Estimated by a model fitted to DFT

At the estimated r2SCAN+rVV10 level, polar orthorhombic ZrO₂ (110) with an orthorhombic CuSe₂ (010) overlayer (remark: this method failed a lab check: work of separation) shows a work of separation of 0.7 J/m². According to estimated r2SCAN+rVV10, TiO₂ (100) (P4₂/mnm) with a cubic LaS (100) overlayer (remark: this method failed a lab check: work of separation) has a work of separation of 1.55 J/m². At the estimated r2SCAN+rVV10 level, Ca(001) on Li2O(110) (antifluorite structure) (remark: this method failed a lab check: a work of adhesion's change between two substrates) shows a work of separation of 0.76 J/m². According to estimated r2SCAN+rVV10, trigonal CaCd₂As₂ (0001) with a Cu3Au-type NbIr₃ (100) overlayer (remark: this method failed a lab check: work of separation) has a work of separation of 2.38 J/m². At the estimated r2SCAN+rVV10 level, hexagonal Ho (0001) with a cubic MgAg (111) overlayer shows a work of separation of 2.44 J/m². According to estimated r2SCAN+rVV10, rhombohedral LiPb (101̄1) with a tetragonal TiAl₃ (101) overlayer has a work of separation of 1.81 J/m². According to estimated r2SCAN+rVV10, hexagonal Hf (0001) with a hexagonal Sr (101̄0) overlayer has a work of separation of 1.75 J/m². According to estimated r2SCAN+rVV10, cubic AlSb (100) with an orthorhombic BaZnOS (010) overlayer has a work of separation of 0.77 J/m². At the estimated r2SCAN+rVV10 level, Im-3m Na(111) on Fm-3m GeTe(110) (remark: this method failed a lab check: work of separation) shows a work of separation of 0.92 J/m². According to estimated r2SCAN+rVV10, hexagonal Re (0001) with a NaCl-type PaN (100) overlayer has a work of separation of 3.5 J/m². At the estimated r2SCAN+rVV10 level, the interface between Zr (0001) and aluminium diboride-type ScB₂ (101̄1) (remark: this method has passed no lab check, and failed one on pairs that react) shows a work of separation of 3.6 J/m². At the estimated r2SCAN+rVV10 level, wurtzite-kesterite Ag₂ZnSiS₄ (010) with a face-centered cubic Au (100) overlayer (remark: this method failed a lab check: work of separation) shows a work of separation of 1.03 J/m². At the estimated r2SCAN+rVV10 level, the interface between Al₃Sc (111) and delafossite-type PtCoO₂ (112̄0) (remark: this method has passed no lab check, and failed one on pairs that react) shows a work of separation of 3.52 J/m². According to estimated r2SCAN+rVV10, cubic GeTe (111) with an orthorhombic AgCu₂PS₄ (010) overlayer has a work of separation of 0.43 J/m². According to estimated r2SCAN+rVV10, P4/nmm LaCuOSe(100) on Pnma Sb2Se3(101) has a work of separation of 0.55 J/m². According to estimated r2SCAN+rVV10, CrSi2-type NbGe₂ (101̄0) with a cubic Mo₃Ge (100) overlayer has a work of separation of 4.14 J/m².